Surrogate-model predictions

rhombohedral perovskite AlLaO3, As–Ta defect pair (As(O)–Ta(Al)) by estimated hybrid DFT (HSE06) -> binding energy E_b (> 0 is attractive) for As(O)[+1] + Ta(Al)[+2] → (As(O)-Ta(Al))[+3] 0.11 eV
Si, Ag–N defect pair (Ag(Si)–N(i)) by ML-estimated hybrid DFT (HSE06) (remark: shallow levels aren't counted) -> trap level E_t − E_v (+1/0) 0.21 eV
monoclinic ZrO2 (P2_1/c), Cu–K defect pair (Cu(i)–K(i)) by ML-predicted hybrid DFT (HSE06) (remark: shallow levels aren't counted) -> trap level E_t − E_v (+3/+2) 2.12 eV
hexagonal La2O3 (P-3m1), Ag on La's site next to P on La's site by estimated hybrid DFT (HSE06) -> binding energy E_b (> 0 is attractive) for neutral defects 6.07 eV
antiferrodistortive TiSrO3, Mn–Zr defect pair (Mn(Ti)–Zr(Sr)) by ML-predicted hybrid DFT (HSE06) (remark: shallow levels aren't counted) -> trap level E_t − E_v (0/−1) 3.25 eV
4H-SiC, C–Zr defect pair (C(Si)–Zr(Si)) by surrogate hybrid DFT (HSE06) -> binding energy E_b (> 0 is attractive) for E_F = E_v + E_g/2 0.27 eV
alpha-quartz GeO2 (P3_121), C–Mn defect pair (C(O)–Mn(i)) by surrogate hybrid DFT (HSE06) (remark: shallow levels aren't counted) -> trap level E_t − E_v (+2/+1) 2.03 eV
MgO (Fm-3m), Y migration by the vacancy mechanism, rock-salt, on Mg's site, paired with a vacancy of Mg, charge -1 by surrogate DFT (r2SCAN) -> migration barrier 2.94 eV
monoclinic ZnGaInO4 (P2/m), Ge–K defect pair (Ge(Zn)–K(i)), atomically ordered alloy by surrogate hybrid DFT (HSE06) -> binding energy E_b (> 0 is attractive) for Ge(Zn)[+2] + K(i)[+1] → (Ge(Zn)-K(i))[+3] -0.75 eV
GaAs, C–Mg defect pair (C(As)–Mg(Ga)) by ML-predicted hybrid DFT (HSE06) -> binding energy E_b (> 0 is attractive) for C(As)[−1] + Mg(Ga)[−1] → (C(As)-Mg(Ga))[−2] -0.15 eV
cubic diamond (C), In-vacancy complex (In(C)–V(C)) by surrogate hybrid DFT (HSE06) (remark: shallow levels aren't counted) -> trap level E_t − E_v (0/−1) 1.72 eV
tetragonal HfSiO4 (I4_1/amd), Hf-site Na adjacent to the vanadium interstitial by estimated hybrid DFT (HSE06) -> binding energy E_b (> 0 is attractive) for n-type limit, E_F = E_c -1.2 eV
ordered zinc-blende SiGe (F-43m), Cr interstitial migration, neutral by estimated hybrid DFT (HSE06) -> migration barrier 0.84 eV
In2O3 (Ia-3), Co migration by the interstitial mechanism, bixbyite, charge 0 by ML-estimated DFT (r2SCAN) -> migration barrier 0.58 eV
AlN, Be–La defect pair (Be(Al)–La(Al)) by surrogate hybrid DFT (HSE06) -> binding energy E_b (> 0 is attractive) for neutral defects 0.74 eV
alpha-Al2O3 (R-3c), Lu on Al's site next to Mg on Al's site by ML-hybrid DFT (HSE06) (remark: shallow levels aren't counted) -> trap level E_t − E_v (+1/0) 0.39 eV